ML-r2SCAN+rVV10 predicts that BSi2Mo2O8 (No. 11) has a bulk elastic modulus of 125 GPa.